Machine-learning estimates, not calculations

{"compound": "polar orthorhombic HfO₂", "space_group": "#29", "system": "complex of C incorporated on the Hf sublattice and Nb incorporated on the Hf sublattice (CHf–NbHf)", "method": "ML-hybrid DFT (HSE06)", "binding energy for (C(Hf)–Nb(Hf))⁵⁺ from C(Hf)³⁺ + Nb(Hf)⁺ + h⁺ (> 0 is attractive) [eV]": 0.08}